Estimated by a model fitted to DFT

We ran ML-r²SCAN+rVV10 on Ba$_3$SnO(100) (Pm$\bar{3}$m)/HfMo$_2$(100) (Fd$\bar{3}$m) and found that its work of separation is 2.6 J/m².
When TaIr$_3$(100) (Pm$\bar{3}$m)/Rb$_2$S$_3$(110) (Cmc2$_1$) is calculated with ML-r²SCAN+rVV10 (remark: this method failed a lab check: work of separation), the work of separation is 2 J/m².
When CsBr(110) (Pm$\bar{3}$m)/RbN$_3$(001) (I4/mcm) is calculated with ML-r²SCAN+rVV10, the work of separation is 0.3 J/m².
When Na(111) (Im$\bar{3}$m)/AlAsO$_4$(0001) (P3$_1$21) is calculated with ML-r²SCAN+rVV10 (remark: this method failed a lab check: work of separation), the work of separation is 1.9 J/m².
When FeNi$_3$(100) (Pm$\bar{3}$m)/Au(111) (Fm$\bar{3}$m) is calculated with ML-r²SCAN+rVV10, the work of separation is 3.5 J/m².
When Fm-3m Pt(110) on P41212 Ti5Si4(101) is calculated with ML-r²SCAN+rVV10, the work of separation is 5.5 J/m².
We ran ML-r²SCAN+rVV10 on Pa(110) (I4/mmm)/OsAl$_2$(001) (I4/mmm) (remark: this method failed a lab check: work of separation) and found that its work of separation is 3.2 J/m².
When SrN$_6$(001) (Fddd)/BiCuS$_2$(001) (Pnma) is calculated with ML-r²SCAN+rVV10, the work of separation is 0.4 J/m².